# A fitted model's guesses for possibly hypothetical materials (not first-principles results)

Crystal, Symmetry, Theory, Result
Ir(111)/B-type pentoxide-structured Nb2O5(110) interface, -, ML-r2SCAN+rVV10, equilibrium interface separation d_eq 2.1 Å
GdCd7Zn8GeC7Se8, R3m, ML-r2SCAN+rVV10, E(lowest non-FM order) − E(FM) 0 meV per magnetic atom